Surrogate-model predictions

## yttrium dihydride (110) on top of titanium monoselenide (101̄0)
ML-r2SCAN+rVV10 results
separation work: 1.2 J m-2

## K-terminated cubic perovskite-type potassium magnesium fluoride (001)–cadmium(0001) interface
ML-r2SCAN+rVV10 results
remark: this method failed a lab check: a work of adhesion's change between two substrates
ideal work of separation (W_sep): 0.3 J m-2

## hafnium triselenide (001) on top of CZTS(100)
ML-r2SCAN+rVV10 results
separation work: 0.2 J m-2

## barium stannate (100) on top of K₂MgH₄(001)
ML-r2SCAN+rVV10 results
separation work: 1.9 J m-2

## Fd-3m ZrMo2(110) on Fm-3m SnTe(100)
ML-r2SCAN+rVV10 results
remark: this method failed a lab check: work of separation
separation work: 3.2 J m-2

## Fm-3m ScS(100) on Pm-3m SrHg(100)
ML-r2SCAN+rVV10 results
separation work: 0.9 J m-2

## thorium monotelluride (110) on top of silver aluminum sulfide (110)
ML-r2SCAN+rVV10 results
remark: this method failed a lab check: work of separation
separation work: 1.1 J m-2

## dicobalt boride (101) on top of silver chloride (100)
ML-r2SCAN+rVV10 results
remark: this method failed a lab check: work of separation
separation work: 1.6 J m-2

## nickel(II) sulfide (022̄1) on top of osmium(101̄1)
ML-r2SCAN+rVV10 results
separation work: 3.4 J m-2

## Mo₃Ga(110) on top of beryllium silicon nitride (010)
ML-r2SCAN+rVV10 results
remark: this method failed a lab check: work of separation
separation work: 2.9 J m-2

## rock salt-type strontium oxide (001)–calcium(111) interface
ML-r2SCAN+rVV10 results
remark: this method failed a lab check: a work of adhesion's change between two substrates
ideal work of separation (W_sep): 0.8 J m-2

## zirconium nitride (100) on top of trigonal germanium dioxide (101̄0)
ML-r2SCAN+rVV10 results
remark: this method failed a lab check: work of separation
separation work: 3.1 J m-2

## ZrRh₃(110) on top of BaNbO₃(110)
ML-r2SCAN+rVV10 results
separation work: 2.7 J m-2

## bcc tungsten(100) on top of tantalum nitride (112̄0) (P6̄2m)
ML-r2SCAN+rVV10 results
separation work: 4.3 J m-2

## strontium(0001) on top of Sr₂GeSe₄(100)
ML-r2SCAN+rVV10 results
remark: this method failed a lab check: work of separation
separation work: 1.6 J m-2

## Pm-3m YbHg(100) on R-3m Sb2Te2Se(0001)
ML-r2SCAN+rVV10 results
remark: this method failed a lab check: work of separation
separation work: 1.9 J m-2

## R-3m Y2C(10-14) on P-3m1 SrMg2N2(10-11)
ML-r2SCAN+rVV10 results
remark: this method failed a lab check: work of separation
separation work: 1.6 J m-2

## Co₂MnGa(100) on top of ScPt₃(100)
ML-r2SCAN+rVV10 results
separation work: 5.4 J m-2

## tantalum monoboride (001) on top of Ba₂ZnN₂(101)
ML-r2SCAN+rVV10 results
remark: this method failed a lab check: work of separation
separation work: 1.5 J m-2

## tantalum hemicarbide (011̄1) on top of ZrIr₃(110)
ML-r2SCAN+rVV10 results
separation work: 5.6 J m-2

## Fd-3m LiGa(111) on P-3m1 Rb2PtC2(10-10)
ML-r2SCAN+rVV10 results
remark: this method failed a lab check: work of separation
separation work: 0.3 J m-2

## NbPd₃(101) on top of gallium(100)
ML-r2SCAN+rVV10 results
separation work: 3.5 J m-2

## N-terminated antiperovskite-type Ti₃AlN(001)–cerium(111) interface
ML-r2SCAN+rVV10 results
remark: this method has passed no lab check, and failed one on pairs that react
ideal work of separation (W_sep): 2.5 J m-2

## titanium trialuminide (101) on top of hafnium disilicide (001)
ML-r2SCAN+rVV10 results
separation work: 3.1 J m-2